{"formula": "Cs2K2ZnIn2As4", "sg": "Pccm", "case": "neutral As vacancy, As-rich", "xc": "ML-DFT-r2SCAN", "E_f [eV]": 2.22}
{"formula": "Ca2CrN3", "sg": "P-1", "case": "neutral V(N), N-rich growth conditions", "xc": "ML-DFT-r2SCAN", "E_f [eV]": 2.62}
{"formula": "NaPt4Se8", "sg": "R-3m", "case": "neutral Pt vacancy, Pt-rich", "xc": "ML-DFT-r2SCAN", "E_f [eV]": 1.91}
{"formula": "AlGaS3", "sg": "Ama2", "case": "neutral V(Ga), Ga-rich growth conditions", "xc": "ML-r2SCAN+rVV10", "E_f [eV]": 4.51}
{"formula": "Mn12As3NTe6", "sg": "Cm", "case": "neutral V(N), N-rich growth conditions", "xc": "ML-DFT-r2SCAN", "E_f [eV]": 2.20}
{"formula": "Mn5Zr3S12", "sg": "P-62m", "case": "neutral V(S), S-rich growth conditions", "xc": "ML-DFT-r2SCAN", "E_f [eV]": 1.64}
{"formula": "Li2TlLaO4", "sg": "I-42m", "case": "neutral V(O), O-rich growth conditions", "xc": "ML-r2SCAN+U", "E_f [eV]": 2.23}
{"formula": "ordered Mg0.75Cd0.25Se", "sg": "P-43m", "case": "neutral V(Se), Se-rich growth conditions", "xc": "ML-DFT-r2SCAN", "E_f [eV]": 3.82}